Estimated by a model fitted to DFT

Within ML-predicted DFT-HSE06, Cl on O's site next to interstitial F in Cu2O in Pn-3m is found to have a binding energy (positive if they attract) (Cl_O(+1) + F_i(-1) → Cl_O–F_i(0)) of 1.07 eV.
Within surrogate DFT-HSE06, the Mg_Si–Zn_Si center in α-quartz silicon dioxide in P3_221, No. 154 is found to have a binding energy (positive if they attract) (Mg_Si(-1) + Zn_Si(-2) → Mg_Si–Zn_Si(-3)) of -0.87 eV.
The Ta_B–V_B center in c-boron nitride was studied in surrogate DFT-HSE06, where its binding energy (positive if they attract) (between neutral defects) equals 7.06 eV.
Within ML-estimated DFT-HSE06, the As_Ge–O_Si center in zinc-blende Si0.5Ge0.5 in F-43m, No. 216 (ordered alloy structure) is found to have a binding energy (positive if they attract) (Fermi level at mid-gap) of 0.96 eV.
A defect pair of a vanadium-on-C substitution and interstitial Cu in 4H-silicon carbide was studied in ML-estimated DFT-HSE06, where its binding energy (positive if they attract) (between neutral defects) equals 1.47 eV.
The Si_O–H_i center in baddeleyite-type hafnia was studied in ML-estimated DFT-HSE06, where its binding energy (positive if they attract) (Si_O(-2) + H_i(-1) → Si_O–H_i(-3)) equals 0.11 eV.
Within ML-estimated DFT-HSE06, the Ti_Ga–N_i center in zinc-blende gallium antimonide is found to have a binding energy (positive if they attract) (Ti_Ga(+1) + N_i(-1) → Ti_Ga–N_i(0)) of 0.71 eV.
The Ge_Si–P_Si center in diamond cubic silicon in Fd-3m, No. 227 was studied in surrogate DFT-HSE06, where its binding energy (positive if they attract) (between neutral defects) equals -0.01 eV.